{"compound": "orthorhombic La3Ti2TaO11", "space_group": "Pmc2_1", "method": "ML-r2SCAN meta-GGA", "electron effective mass m* [m_0]": 2.1}
{"compound": "film of CsCuO (100) [Cmcm] on LiCl (100) [Fm-3m]", "method": "ML-r2SCAN+rVV10 with HSE06 band edges", "valence band discontinuity ΔE_v (positive if higher in the film) [eV]": 3.3}
{"compound": "tetragonal Mg3Nb4Ga2", "space_group": "I-4", "method": "ML-r2SCAN meta-GGA", "K_0 [GPa]": 97}
{"compound": "(120)-oriented orthorhombic MnGa3Ge2 surface", "space_group": "Pmc2_1", "method": "ML-r2SCAN meta-GGA", "workfunction [eV]": 4.3}
{"compound": "ZrCr2 on AlGaN2(000-1)", "method": "ML-r2SCAN meta-GGA", "interface energy [J/m²]": -0.3}
{"compound": "TlSc5S8", "space_group": "C2/m", "method": "ML-r2SCAN+rVV10", "K_0 [GPa]": 54}
{"compound": "amorphous Al0.76Sr0.24O1.18N0.13", "method": "ML-r2SCAN with HSE06's shift", "remark": "a learned potential made the glass; this method failed a lab check", "predicted Tauc gap [eV]": 4.8}
{"compound": "rhombohedral Ge3TeAsS3", "space_group": "R3m", "system": "As/Te site exchange, charge: 0", "method": "ML-r2SCAN meta-GGA", "ΔE for site exchange of a nearby atom pair [eV]": 0.2}
{"compound": "TiN (110) contact to HfSe2 monolayer", "method": "ML-r2SCAN+rVV10", "unrelaxed work of separation W_sep [J/m²]": 1.4}
{"compound": "(110)-oriented monoclinic BaRh2S4 surface", "space_group": "P2_1/m", "system": "from the bulk band edges", "method": "ML-r2SCAN meta-GGA", "VBM depth below vacuum [eV]": 4.6}
{"compound": "hexagonal P2ScGe", "space_group": "P6_3/m", "method": "ML-r2SCAN meta-GGA", "shear modulus μ [GPa]": 42}
{"compound": "amorphous Ge5Sb14Se54S27 (at.%)", "method": "ML-r2SCAN+D3", "remark": "a learned potential made the glass", "energy of formation per atom [eV/atom]": 0.0}
{"compound": "I41/amd Mo2N(100) on I4/mmm SnF4(001)", "method": "ML-r2SCAN+rVV10 with HSE06 band edges", "remark": "this method failed a lab check", "electron Schottky barrier [eV]": 0.1}
{"compound": "Ga7GdO12", "space_group": "P-1", "system": "Ga vacancy, in the growth that favours it most", "method": "ML-r2SCAN with HSE06 band edges", "remark": "further charges may be stable", "formation energy for E_F in the middle of the band gap [eV]": 4.6}
{"compound": "orthorhombic Be2ThB2O7", "space_group": "Pmn2_1", "method": "ML-r2SCAN meta-GGA", "electron effective mass m* [m_0]": 10}
{"compound": "KTa0.5Sb0.5O3/CaTiO3 on SrTiO3(001)", "method": "an ML model of a dielectric-dependent hybrid + SOC", "remark": "this method failed a lab check", "valence band discontinuity ΔE_v (positive if higher in the first layer) [eV]": -0.7}
{"compound": "trigonal CaRhSbO6", "space_group": "P-31c", "method": "ML-r2SCAN+U", "remark": "without LO-TO splitting", "ω_max(Γ) [cm-1]": 679}
{"compound": "orthorhombic Y2As6PbSeS12", "space_group": "Pbcm", "system": "As interstitial (As(i)), in the growth that favours it most", "method": "ML-r2SCAN+rVV10 with HSE06 band edges", "remark": "further charges may be stable", "formation energy for E_F in the middle of the band gap [eV]": 1.0}
{"compound": "amorphous (Al2O3)0.266(SiO2)0.506(TiO2)0.228", "method": "ML-HSE06 hybrid DFT", "remark": "a learned potential made the glass", "predicted electronic band gap taking tail states into account [eV]": 4.4}
{"compound": "monoclinic Ca5ZnO6", "space_group": "C2/m", "system": "vanadium at the Zn position", "method": "ML-r2SCAN with HSE06 band edges", "remark": "further charges may be stable", "E(+/0) - E_VBM [eV]": 3.3}
{"compound": "LaH2 (111) [Fm-3m]/BiScO3 (010) [Cc] interface", "method": "ML-r2SCAN+rVV10 with HSE06 band edges", "remark": "this method failed a lab check", "electron Schottky barrier [eV]": 0.4}
{"compound": "triclinic Mn2VSbO6", "space_group": "P1", "system": "at 300 K", "method": "ML-r2SCAN+U", "isotopically pure lattice thermal conductivity [W/m·K]": 5}
{"compound": "amorphous Bi65Sb23Se12 (at.%)", "method": "ML-r2SCAN meta-GGA", "remark": "a learned potential made the glass", "total dielectric constant (electronic + ionic)": 40}
{"compound": "AgAlBr4", "space_group": "I-4", "method": "ML-r2SCAN+rVV10", "valence-band hole effective mass [m_0]": 4}
{"compound": "tetragonal RbLi2I3", "space_group": "P-4m2", "method": "ML-r2SCAN+rVV10", "valence-band hole effective mass [m_0]": 1.8}
{"compound": "film of KNbO3 (100) [Amm2] on NaErS2 (10-14) [R-3m]", "method": "ML-r2SCAN+rVV10 with HSE06 band edges", "remark": "4f levels left out", "valence band discontinuity ΔE_v (positive if higher in the film) [eV]": -2.3}
{"compound": "amorphous (SiO2)0.807(La2O3)0.136(MgO)0.057", "method": "ML-r2SCAN meta-GGA", "remark": "a learned potential made the glass", "energy of formation per atom [eV/atom]": -3.1}
{"compound": "orthorhombic Ag3SbS4", "space_group": "Pmn2_1", "system": "H interstitial defect (H(i))", "method": "an ML model of the study of a defect (r2SCAN, against HSE06's band edges)", "remark": "further charges may be stable", "E_form (mid-gap Fermi level, growth conditions favoring the defect) [eV]": 1.0}
{"compound": "Ca (111) in contact with PbWO4 (101) (scheelite structure)", "method": "ML-r2SCAN+rVV10", "remark": "this method failed a lab check", "reversible work per unit area to separate the interface into two free surfaces [J/m²]": 1.6}
{"compound": "rhombohedral Ti4RhPtGe2", "space_group": "R-3m", "method": "ML-r2SCAN meta-GGA", "formation energy [eV/atom]": -0.7}
{"compound": "monoclinic MgIn2O4", "space_group": "C2/m", "system": "Sc at the Mg position (ScMg)", "method": "ML-HSE06 hybrid DFT", "remark": "further charges may be stable", "E(+/0) - E_VBM [eV]": 3.1}
{"compound": "(111)-oriented antiperovskite Sc3PbB surface", "method": "ML-r2SCAN+rVV10", "workfunction [eV]": 4.2}